Calculated results with some random noise added

Task: estimate the approximate HSE06 result for a pair made of substitutional titanium on the hafnium site and a hafnium monovacancy in ferroelectric orthorhombic HfO₂ (remark: Ti_Hf–v_Hf(-4) may not be converged; Ti_Hf–v_Hf can rearrange into a lower defect).
Answer: transition level above valence band (-2/-4) 1.67 eV